Wherever a method is named below, the value is a machine-learned estimate of what it would give, not a calculation or measurement. Some random noise has been added.

The ML-predicted r2SCAN prediction for the work of separation after relaxation of Sn(100) deposited over F at 0.83 monolayer coverage on rock salt-type ZrN(001) (remark: not checked against measurements) is 0.2 J/m2.
[ML-predicted r2SCAN] The dopant segregation energy (positive if the dopant prefers the semiconductor interior to every interface site) for the ScRu/Ge(001) interface with one Ga atom in place of a host Ge atom (remark: an idealized interface) is -0.90 eV.
Checked the ML-predicted HSE06 pairing energy (isolated neutral defects minus neutral pair, positive if bound) for the 1NN complex of Te occupying one As site with the Cl_i defect in zinc-blende AlAs and got 1.5 eV.
In the case of one Cu atom in place of a host Al atom immediately neighbouring Bi substituting for O in θ-Al2O3, the pairing energy (isolated neutral defects minus neutral pair, positive if bound) from ML-predicted HSE06 is 4.0 eV.
In this work, the relaxed adhesion energy (work per area to split the interface, minimized over which surface keeps the impurity) for Sn(100) on Ga-ended 211 MAX-type Ti2GaC(0001) with 1.3e15 atoms/cm² of Cr where the two meet (remark: not checked against measurements) at the ML-predicted r2SCAN level is 2.7 J/m2.
The ML-predicted HSE06 number for the capture energy (drop in energy on adding one neutral interstitial to the neutral cluster) of one Nb atom in an interstitial position bound to a vacancy decorated with four Al on adjacent substitutional sites in Si is 1.6 eV.
Result for one As atom in place of a host Ge atom paired with a substitutional Fe atom at nearest-neighbour distance in germanium, ML-predicted HSE06 level, neutral-state binding energy: 1.9 eV.
In ML-predicted r2SCAN, the interface segregation energy (referenced to the dopant inside the semiconductor, negative if the best interface site attracts it) associated with the Gd/SiGe(001) interface with a single Sb atom replacing Si (remark: an idealized interface) is -3.0 eV.
If ML-predicted HSE06 is used for the complex formed when the Mo interstitial joins a complex of one vacancy and two S on adjoining lattice sites in germanium (remark: all defects neutral), the resulting stepwise interstitial binding energy is 2.3 eV.
With the ML-predicted r2SCAN functional, the segregation energy (best interface site versus semiconductor bulk, negative values favour pile-up) for a single S atom replacing Si at the Si(110) face beneath a layer of Ti3Cu4 (relaxed from COD 1525233) (remark: an idealized interface) works out to -3.4 eV.
For a system consisting of La substituting for Si and substitutional Co on the Ge site in adjacent positions in the SiGe, ordered as zinc blende (the real alloy is random) lattice, the ML-predicted HSE06 binding energy (separated minus paired, all defects neutral) is 1.8 eV.
The ML-predicted r2SCAN+rVV10 relaxed work of separation (cost per unit area of detaching the film, with the impurity on the more favourable face) for Ir(001) on YVO4(100) (zircon structure) with B at an areal density of 10.1 nm^-2 where the two meet (remark: this method failed a lab check: a work of adhesion's change between two substrates) is 1.3 J/m².
The pair binding strength (energy by which the neutral pair lies below its separate neutral constituents) that ML-predicted HSE06 assigns to a substitutional Sr atom as a nearest neighbour of the Sc-on-Si substitution in silicon is 2.6 eV.
The value we adopt for the ML-predicted HSE06 pair binding energy (energy of the isolated neutral defects minus that of the neutral pair) of Ru at a site normally held by Sn in the first coordination shell of Ru at an interstitial site in SnO2 (P42/mnm) is 2.7 eV.
